Estimated by a model fitted to DFT

Within ML-r2SCAN+rVV10, a film of LiTl (100) [Pm-3m] on TbVO4 (110) [I4_1/amd] (remark: this method failed a lab check: work of separation) is found to have a work of separation of 1.45 J/m².
Within ML-r2SCAN+rVV10, a film of SrBi2O4 (100) [C2/m] on PbSe (110) [Fm-3m] is found to have a work of separation of 0.38 J/m².
R-3c LaCuO3(10-14) on Pm-3m KMgH3(110) was studied in ML-r2SCAN+rVV10 (remark: this method failed a lab check: work of separation), where its work of separation equals 2.76 J/m².
Within ML-r2SCAN+rVV10, a film of BaSiF6 (11-20) [R-3m] on KO (010) [Cmce] is found to have a work of separation of 0.39 J/m².
a film of Mo2N (100) [I4_1/amd] on Cu3Ge (001) [Pmmn] was studied in ML-r2SCAN+rVV10, where its work of separation equals 2.78 J/m².
a film of VNi3 (101) [I4/mmm] on NiSi2 (110) [Fm-3m] was studied in ML-r2SCAN+rVV10, where its work of separation equals 4.16 J/m².
a film of CdTe (100) [F-43m] on FeF2 (001) [P4_2/mnm] was studied in ML-r2SCAN+rVV10, where its work of separation equals 0.73 J/m².
Within ML-r2SCAN+rVV10, a film of ZrS3 (001) [P2_1/m] on YF3 (010) [Pnma] is found to have a work of separation of 0.26 J/m².
Within ML-r2SCAN+rVV10, Fm-3m Fe3Al(110) on P4/mmm SrNb4O6(001) is found to have a work of separation of 1.8 J/m².
Im-3m Li(110) on Fm-3m SrF2(110) was studied in ML-r2SCAN+rVV10 (remark: this method failed a lab check: work of separation), where its work of separation equals 0.64 J/m².
Within ML-r2SCAN+rVV10, a film of Y3Ge5 (010) [Fdd2] on Ta4N5 (100) [I4/m] is found to have a work of separation of 2.06 J/m².
a film of Si2N2O (110) [Cmc2_1] on Sr2B2O5 (100) [P2_1/c] was studied in ML-r2SCAN+rVV10, where its work of separation equals 1.53 J/m².
Within ML-r2SCAN+rVV10, a film of Ti4O5 (001) [I4/m] on InBr (010) [Cmcm] (remark: this method failed a lab check: work of separation) is found to have a work of separation of 0.7 J/m².
Within ML-r2SCAN+rVV10, a film of Ta (110) [Im-3m] on CaCN2 (01-12) [R-3m] (remark: this method failed a lab check: work of separation) is found to have a work of separation of 1.15 J/m².
I4/mcm W2B(001) on P42/mnm SnO2(100) was studied in ML-r2SCAN+rVV10 (remark: this method failed a lab check: work of separation), where its work of separation equals 3.83 J/m².
Within ML-r2SCAN+rVV10, a film of Sr2Nb5O9 (001) [P4/mmm] on CaMg2Sb2 (0001) [P-3m1] (remark: this method failed a lab check: work of separation) is found to have a work of separation of 1.25 J/m².